Rough figures, taken from calculations and perturbed at random

* HfO2 (space group Pca21), Ta on Hf's site next to interstitial H: approximate HSE06 complex binding energy for total charge -3 0.76 eV